Machine-learning estimates, not calculations

ScAl₃(111) (Pm3̄m)/BaAl₂O₄(0001) (P6₃22) interface; surrogate r2SCAN+rVV10 (remark: this method failed a lab check: work of separation); W_sep 1.6 J/m2
Mn₃Ga(001) (I4/mmm)/Pb(110) (Fm3̄m) interface; surrogate r2SCAN+rVV10; W_sep 1.8 J/m2
O-ended PtCoO₂(011̄1) (delafossite structure) covered by Ta(110); surrogate r2SCAN+rVV10 (remark: this method has passed no lab check, and failed one on pairs that react); W_sep 4.5 J/m2
P42/mnm RuO2(110) on P42/mnm NiF2(110); surrogate r2SCAN+rVV10 (remark: this method failed a lab check: work of separation); W_sep 2.1 J/m2
Nb₂C(011̄1) (anti-CdI2 structure) covered by Al₃Sc(111); surrogate r2SCAN+rVV10 (remark: this method has passed no lab check, and failed one on pairs that react); W_sep 3.1 J/m2
Ta₅N₆(101̄0) (P6₃/mcm)/Ca₂SiO₄(100) (Pnma) interface; surrogate r2SCAN+rVV10 (remark: this method failed a lab check: work of separation); W_sep 1.5 J/m2
Pm-3m TmTl(110) on Fd-3m ScNi2(100); surrogate r2SCAN+rVV10; W_sep 2.8 J/m2
P-6m2 MoP(10-11) on R-3c Ga2O3(0001); surrogate r2SCAN+rVV10 (remark: this method failed a lab check: work of separation); W_sep 1.5 J/m2
YGe(010) (Cmcm)/Si₃N₄(101̄0) (P6₃/m) interface; surrogate r2SCAN+rVV10 (remark: this method failed a lab check: work of separation); W_sep 2.5 J/m2
Cmcm Gd3NbO7(010) on Fm-3m NaF(100); surrogate r2SCAN+rVV10; W_sep 0.6 J/m2
NdSe(100) (Fm3̄m)/BaBiO₃(101̄) (C2/m) interface; surrogate r2SCAN+rVV10 (remark: this method failed a lab check: work of separation); W_sep 2.8 J/m2
PbS(100) (Fm3̄m)/YPtSb(100) (F4̄3m) interface; surrogate r2SCAN+rVV10; W_sep 1 J/m2
As(0001) (R3̄m)/NaNO₃(0001) (R3̄c) interface; surrogate r2SCAN+rVV10 (remark: this method failed a lab check: work of separation); W_sep 0.2 J/m2
LaZn₅(101̄0) (P6/mmm)/MgGeAs₂(110) (I4̄2d) interface; surrogate r2SCAN+rVV10 (remark: this method failed a lab check: work of separation); W_sep 2 J/m2
Ti₃AlC₂(0001) (P6₃/mmc)/ZrO₂(100) (Pca2₁) interface; surrogate r2SCAN+rVV10 (remark: this method failed a lab check: work of separation); W_sep 3.3 J/m2
P63/mmc RhTe(10-10) on P21/c SrNb2O6(010); surrogate r2SCAN+rVV10 (remark: this method failed a lab check: work of separation); W_sep 0.4 J/m2
Ca₃GeO(011) (Imma)/SnSe₂(0001) (P3̄m1) interface; surrogate r2SCAN+rVV10; W_sep 1.7 J/m2
Ni₃Se₂(101̄1) (R32)/BaTiO₃(110) (P4mm) interface; surrogate r2SCAN+rVV10 (remark: this method failed a lab check: work of separation); W_sep 0.9 J/m2
Ce(111) on Mo2C(110) (ζ-Fe2N structure); surrogate r2SCAN+rVV10 (remark: this method has passed no lab check, and failed one on pairs that react); W_sep 4 J/m2
NiSb₂(010) (Pnnm)/TlSbTe₂(112̄0) (R3̄m) interface; surrogate r2SCAN+rVV10 (remark: this method failed a lab check: work of separation); W_sep 0.5 J/m2
HfW₂(111) (Fd3̄m)/CoSi(111) (P2₁3) interface; surrogate r2SCAN+rVV10; W_sep 5 J/m2
InGaO₃(101̄0) (P6₃/mmc)/YVO₄(110) (I4₁/amd) interface; surrogate r2SCAN+rVV10; W_sep 1 J/m2
ZrPtGe(100) (Pnma)/NaYS₂(101̄4) (R3̄m) interface; surrogate r2SCAN+rVV10 (remark: this method failed a lab check: work of separation); W_sep 1.7 J/m2
WSi₂(110) (I4/mmm)/Ba₂NF(101̄4) (R3̄m) interface; surrogate r2SCAN+rVV10 (remark: this method failed a lab check: work of separation); W_sep 1.6 J/m2
C2/m Ni3Sn4(001) on P63/mmc Hf(10-11); surrogate r2SCAN+rVV10; W_sep 3.4 J/m2
HfO₂(101) (P4₂/nmc)/Mg₃NF₃(100) (Pm3̄m) interface; surrogate r2SCAN+rVV10; W_sep 1.3 J/m2
Na₃Sb(0001) (P6₃/mmc)/AgI(100) (F4̄3m) interface; surrogate r2SCAN+rVV10; W_sep 0.6 J/m2
ThTe(111) (Pm3̄m)/Ta₂GaC(0001) (P6₃/mmc) interface; surrogate r2SCAN+rVV10; W_sep 2.9 J/m2
F-43m BeTe(111)B on P-3m1 ThCu2P2(0001); surrogate r2SCAN+rVV10; W_sep 1.1 J/m2
NbAs(101) (I4₁md)/Ag₂F(011̄1) (P3̄m1) interface; surrogate r2SCAN+rVV10; W_sep 2.2 J/m2
Fm-3m Ni(100) on Pa-3 MgTe2(100); surrogate r2SCAN+rVV10 (remark: this method failed a lab check: work of separation); W_sep 1.8 J/m2
Ni₃P(110) (I4̄)/CoSn₂(100) (I4/mcm) interface; surrogate r2SCAN+rVV10; W_sep 1.8 J/m2